Estimates, from a fitted model

# ML-estimated index of refraction; ML-estimated room-temperature thermal conductivity [W/(m K)]
BiNa₂H₄ClO₄ is 1.70 1.0
SrEu₂Se₄O₁₂ (P1̄, No. 2) is 1.83 1.9
NdSr₂SbO₆ is 1.93 2.2
TiO₁.₉S₀.₁ is 2.57 3.8
dibarium germanate (Ba₂GeO₄) is 1.84 2.2
CeOF is 1.84 4.3
HoCd3As3 is 3.99 2.1
KSr₂H₃Pb₂Br₆ is 2.04 0.50
Rb0.92Cu0.08Cl is 1.49 0.9
Ag2H5Na6SBrO5 is 1.66 1.0
(NH4)2SnCl4 is 1.73 0.9
Ti₂ZnCd₂O₇ is 2.26 1.8
Sr5Bi5Mn2F is 3.66 1.0
In₂KS₃I (F4̄3m, No. 216) is 2.17 0.9
MoSnNa₆O₈ is 1.87 2.2
CsGeIO₆ is 1.71 2.9